Surrogate-model predictions (not first-principles results):

Mg2SiO4 (space group I-43m), interstitial O
functional: ML-r2SCAN with HSE06 band edges
remark: further charges may be stable
(-1/0) CTL above the VBM: 3.27 eV

lanthanum scandate/Ba0.5Pb0.5HfO3 heterojunction on PbHfO3(001)
functional: an ML model of a dielectric-dependent hybrid + SOC
remark: this method failed a lab check
conduction band discontinuity ΔEc (positive if higher in Ba0.5Pb0.5HfO3): -1.31 eV